# Machine-learning estimates for possibly hypothetical materials

Calculations on SrSn2Se3 in P-3m1, #164 with ML-r2SCAN+rVV10 yield a hole eff. mass (c direction) of 0.259 m_e.
With ML-r2SCAN+rVV10, we obtain for CuTi2SbO6 in Cm a hole eff. mass (c direction) of 11.4 m_e.
Calculations on Ca5Ni2O9 in P321 with ML-r2SCAN+U yield a hole eff. mass (c direction) of 6.1 m_e.
With ML-DFT-r2SCAN, we obtain for Cs4GeO4 in Cmcm a hole eff. mass (c direction) of 7.3 m_e.
Calculations on Cs2NaYBe3As4 in Ibam, #72 with ML-r2SCAN+rVV10 yield a hole eff. mass (c direction) of 1.88 m_e.
With ML-r2SCAN+rVV10, we obtain for CaPb2SnCl8 in P4/mbm, #127 a hole eff. mass (c direction) of 1.23 m_e.
With ML-DFT-r2SCAN, we obtain for LaZr2F11 in Ibam, #72 a hole eff. mass (c direction) of 12.4 m_e.
Calculations on Ge6H8Cl8N4P in Pnnm, #58 with ML-r2SCAN+rVV10 yield a hole eff. mass (c direction) of 2.11 m_e.